Rough figures, taken from calculations and perturbed at random.

Checked the approximate hybrid DFT (HSE06) metastable (+2/+1) CTL below the CBM for S on O's site next to interstitial H in β-Ga2O3 (C2/m) and got 3.79 eV.
According to approximate r2SCAN with HSE06 band edges, the hole barrier height for MoNi3 on Ge(001) (remark: this method failed its lab check) equals 0.46 eV.
Applied to Sc at the Zr position neighboring La at the Zr position in monoclinic zirconium dioxide (P21/c), approximate hybrid DFT (HSE06) gives the pair binding energy for Fermi level at the conduction band minimum (positive = bound) as -0.01 eV.
Our approximate HSE06+SOC estimate of the ΔEv (In0.0625Ga0.9375As0.75Sb0.25 relative to GaAs) for the junction between In0.0625Ga0.9375As0.75Sb0.25 and GaAs (substrate: GaAs(001)) is 0.70 eV.
The work of adhesion W_adh for rigid separation that approximate r2SCAN+rVV10 assigns to the Cu(100)/1L arsenene junction is 0.81 J/m2.
The approximate r2SCAN with HSE06 band edges data give the electron barrier height for a TiAl2/6H-SiC(000-1) Schottky contact (remark: this method failed its lab check) as about 1.8 eV.
If approximate dielectric-dependent hybrid+SOC is used for the junction between NaTaO3 and NaNb0.75Sb0.25O3 (substrate: SrTiO3(001)), the resulting ΔEv (NaTaO3 relative to NaNb0.75Sb0.25O3) is about 0.0 eV.
With approximate hybrid DFT (HSE06), the 2D migration barrier in the (0 0 1) plane for Mn diffusing interstitially in corundum aluminum oxide (1+ charge state) (remark: At the highest saddle the closed shell isn't the lowest electronic state; If the spin changes on the way, to 4 unpaired electrons, the barrier in r2SCAN could be as low as 2.69 eV; If the spin changes on the way, to 4 unpaired electrons, the barrier in HSE06 could be as low as 2.47 eV; If the spin changes on the way, to 2 unpaired electrons, the barrier in r2SCAN in the smaller cell could be as low as 3.43 eV) is 4.13 eV.
Here the pair binding energy for Ge_{La}⁺¹ + N_{O}⁻¹ -> (Ge_{La}–N_{O})⁰ (positive = bound) for N at the O position neighboring Ge at the La position in hexagonal lanthana is given by approximate PBE0 as about 0.99 eV.
For S_Ge or S_Si at the Ge/Si(110) interface (areal density 1.59 × 10¹⁴ cm⁻²), approximate hybrid DFT (HSE06) gives the dopant segregation energy (interface minus Si bulk) as -0.3 eV.
In this work, the bulk-to-interface segregation energy ΔE_seg (GaAs bulk reference) for B in place of Al or Ga at the interface of Al0.5Ga0.5As on GaAs(001) (0.78×10¹⁴ per cm²) at the approximate DFT (r2SCAN) level is 0.05 eV.
Result for an Au substitutional in diamond cubic silicon, approximate hybrid DFT (HSE06) level, (+1/0) CTL below the CBM: about 0.6 eV.
The short answer is that the approximate r2SCAN with HSE06 band edges hole barrier height for a Cr/4H-SiC(0001) Schottky contact (remark: this method failed its lab check) is about 1.64 eV.
